Estimates, from a fitted model

# ML-estimated band gap [eV]; ML-estimated volume per atom [Å³]; ML-estimated enthalpy of formation [eV/atom]
K2Tb2As2Se9 = 1.6 28.1 -1.1
Zr0.96Hf0.04Fe0.17Se2 = 0.40 23.6 -1.4
Ag2Sn0.5Si0.5S3 = 2.0 22.3 -0.41
Cs2LiHoBr1.13I4.87 = 4.4 40.6 -1.8
Dy2CdNiO5 = 2.7 12.55 -2.7
Gd(BS2)3 = 2.9 18.14 -1.0
TeBrO = 2.6 23.6 -0.76
Tl2Hg2Pd0.85Co0.15Cl8 (C2/m, #12) = 2.4 27.3 -0.9